Machine-learning estimates for materials that may not exist

ML-DFT-r2SCAN run on N in Al at 400 K finished: Gibbs energy of GB segregation = -0.41 eV
ML-DFT-r2SCAN run on O solute in W at 500 K finished: Gibbs energy of GB segregation = -3.16 eV
ML-DFT-r2SCAN run on Re solute in Ni at 650 K finished: Gibbs energy of GB segregation = -0.16 eV
ML-DFT-r2SCAN run on Be solute in Cu at 850 K finished: Gibbs energy of GB segregation = -0.40 eV